# Estimates from a network trained on simulations for possibly hypothetical materials (not calculations)

[ML-DD-RSH-CAM] Li₈N₂Se (space group I4₁md, tetragonal), I_Se (remark: further charges may be stable): (0/+) thermodynamic transition level above the valence band edge = 3.26 eV
[ML-r²SCAN with HSE06 band edges] GaPO₄ (space group P3₁21, trigonal), F_O (remark: further charges may be stable): (0/+) thermodynamic transition level above the valence band edge = 4.51 eV
[ML-HSE06] MgAl₂SnAs₄ (space group I4̄2m, tetragonal), Sn_Al (remark: further charges may be stable): (0/+) thermodynamic transition level above the valence band edge = 1.78 eV
[ML-HSE06] GaNbO4 (space group C2/m), N on O's site (remark: further charges may be stable): (0/+) thermodynamic transition level above the valence band edge = 1.22 eV
[ML-r²SCAN+rVV10 with HSE06 band edges] ZnCd₂Ag₆Ge₃S₁₂ (space group P2₁/c, monoclinic), N_Ge (remark: further charges may be stable): (0/+) thermodynamic transition level above the valence band edge = 0.79 eV
[ML-r²SCAN with HSE06 band edges] BaMg₄O₅ (space group C2/m, monoclinic), F_O (remark: further charges may be stable): (0/+) thermodynamic transition level above the valence band edge = 4.64 eV
[ML-r²SCAN with HSE06 band edges] LuAl₄P₅ (space group Imm2, orthorhombic), substitutional vanadium on the Lu site (remark: further charges may be stable): (0/+) thermodynamic transition level above the valence band edge = 0.25 eV
[ML-DD-RSH-CAM] AgCd2GaS4 (space group I-42m), Ga on Cd's site (remark: further charges may be stable): (0/+) thermodynamic transition level above the valence band edge = 2.68 eV
[ML-r²SCAN+rVV10 with HSE06 band edges] Pb(BF₄)Cl (space group Pmn2₁, orthorhombic), Si_B (remark: further charges may be stable): (0/+) thermodynamic transition level above the valence band edge = 4.15 eV
[ML-r²SCAN with HSE06 band edges] Be₂Si₂Sb₃P (space group C2, monoclinic), V_P (remark: further charges may be stable): (0/+) thermodynamic transition level above the valence band edge = 0.43 eV
[ML-HSE06] Tl₆H₆C₉N₁₀ (space group P1, triclinic), Ca_C (remark: further charges may be stable): (0/+) thermodynamic transition level above the valence band edge = 1.21 eV
[ML-r²SCAN+rVV10 with HSE06 band edges] Na₄RaSb₂ (space group R3̄m, rhombohedral), V_Sb (remark: further charges may be stable): (0/+) thermodynamic transition level above the valence band edge = 1.28 eV
[ML-DD-RSH-CAM] Sr₃Ti₂O₅F₄ (space group I4/mmm, tetragonal), V_F (remark: further charges may be stable): (0/+) thermodynamic transition level above the valence band edge = 4.18 eV
[ML-r²SCAN with HSE06 band edges] Cs₄In₄Si₄O₁₅ (space group P1, triclinic), Al_Si (remark: further charges may be stable): (0/+) thermodynamic transition level above the valence band edge = 0.49 eV
[ML-r²SCAN with HSE06 band edges] Gd₃InO₆ (space group Cmc2₁, orthorhombic), Gd_In (remark: further charges may be stable): (0/+) thermodynamic transition level above the valence band edge = 0.60 eV
[ML-DD-RSH-CAM] Mg₂ZnSeS₂ (space group Cmc2₁, orthorhombic), Li_Zn (remark: further charges may be stable): (0/+) thermodynamic transition level above the valence band edge = 0.57 eV